Values estimated by a neural network (not calculations).

Crystal	Theory	Remark	Electron barrier height [eV]
bcc K(100)/trigonal Te(10-10) contact	ML-r2SCAN+rVV10 with HSE06 band edges	this method failed a lab check	0.14
Fm-3m Ag(100) on Pnma Sb2Se3(100)	ML-r2SCAN+rVV10 with HSE06 band edges	this method failed a lab check	0.25
tetragonal NbP(101)/monoclinic Ba3As14(010) contact	ML-r2SCAN+rVV10 with HSE06 band edges	this method failed a lab check	0.93
I4/mmm VNi3(001) on Fm-3m Li3Sb(110)	ML-r2SCAN+rVV10 with HSE06 band edges	this method failed a lab check	0.35
fcc Au(100)/tetragonal CdSnAs2(100) contact	ML-r2SCAN+rVV10 with HSE06 band edges	this method failed a lab check	-0.15
hexagonal NbSe2(0001)/monoclinic LuTaO4(010) contact	ML-r2SCAN+rVV10 with HSE06 band edges	this method failed a lab check	2.75
fcc Au(110)/chalcopyrite-type CuPN2(100) contact	ML-r2SCAN+rVV10 with HSE06 band edges	this method failed a lab check	2.26
cubic LaSe(100)/monoclinic SrAl4O7(100) contact	ML-r2SCAN+rVV10 with HSE06 band edges	this method failed a lab check	0.51
P21/m Ta2Se3(10-1) on P42/mnm MgSb2O6(101)	ML-r2SCAN+rVV10 with HSE06 band edges	this method failed a lab check	0.18
cubic LaPt2(110)/antifluorite Be2C(111) contact, lattice match 2	ML-r2SCAN+rVV10 with HSE06 band edges	this method failed a lab check	1.22
cubic LaS(100)/orthorhombic Ba2PdF6(100) contact	ML-r2SCAN+rVV10 with HSE06 band edges	this method failed a lab check	0.94
cubic TiRu(111)/tetragonal La2O2Te(101) contact	ML-r2SCAN+rVV10 with HSE06 band edges	this method failed a lab check	0.98
P63/mmc Zr2InN(0001) on P63mc AlN(11-20)	ML-r2SCAN+rVV10 with HSE06 band edges	this method failed a lab check	2.22
orthorhombic PdSi(101)/cubic SrS(100) contact	ML-r2SCAN+rVV10 with HSE06 band edges	this method failed a lab check	1.29
cubic Mo3Ge(111)/orthorhombic TlF(100) contact	ML-r2SCAN+rVV10 with HSE06 band edges	this method failed a lab check	0.55
hexagonal TaB2(10-11)/orthorhombic BaZnF4(010) contact	ML-r2SCAN+rVV10 with HSE06 band edges	this method failed a lab check	1.46
hexagonal Cr2AlC(0001)/orthorhombic InGaN2(010) [wurtzite (10-10)] contact	ML-r2SCAN+rVV10 with HSE06 band edges	this method failed a lab check	-0.07
orthorhombic Mo2C(101)/orthorhombic LiB3O5(100) contact	ML-r2SCAN+rVV10 with HSE06 band edges	this method failed a lab check	3.20
Cmcm Pd3S(111) on P-3m1 Ba5Nb4O15(0001)	ML-r2SCAN+rVV10 with HSE06 band edges	this method failed a lab check	0.90
CsCl-type YbIn(110)/rock-salt MgO(100) contact	ML-r2SCAN+rVV10 with HSE06 band edges	this method failed a lab check	2.38
tetragonal WB(001)/orthorhombic Ca3SiO(100) contact	ML-r2SCAN+rVV10 with HSE06 band edges	this method failed a lab check	0.82
cubic TiN(100)/orthorhombic Sr2PdO3(001) contact	ML-r2SCAN+rVV10 with HSE06 band edges	this method failed a lab check	0.38
body-centered tetragonal In(101)/rhombohedral CuFeO2(01-12) contact	ML-r2SCAN+rVV10 with HSE06 band edges	this method failed a lab check	0.66
hexagonal Ru(0001)/stannite Ag2ZnSnS4(103) contact	ML-r2SCAN+rVV10 with HSE06 band edges	this method failed a lab check	0.35
fcc Al(111)/tetragonal InGaSb2(100) [zincblende (110)] contact	ML-r2SCAN+rVV10 with HSE06 band edges	this method failed a lab check	-0.03
Fm-3m HfN(100) on P4/mmm K2PdCl4(001)	ML-r2SCAN+rVV10 with HSE06 band edges	this method failed a lab check	0.55
hexagonal AuSn(0001)/cubic AgSbF6(110) contact	ML-r2SCAN+rVV10 with HSE06 band edges	this method failed a lab check	0.96
cubic LaRh2(110)/fluorite CaF2(111) contact	ML-r2SCAN+rVV10 with HSE06 band edges	this method failed a lab check	2.61
fcc Ag(100)/scheelite-type ZrGeO4(001) contact	ML-r2SCAN+rVV10 with HSE06 band edges	this method failed a lab check	1.06
hexagonal LaCu2(10-11)/tetragonal PbTiO3(100) contact	ML-r2SCAN+rVV10 with HSE06 band edges	this method failed a lab check	0.17
I4/mmm VNi3(001) on R-3 BiI3(01-12)	ML-r2SCAN+rVV10 with HSE06 band edges	this method failed a lab check	0.40
bcc K(110)/cubic ZnSe(110) contact	ML-r2SCAN+rVV10 with HSE06 band edges	this method failed a lab check	0.24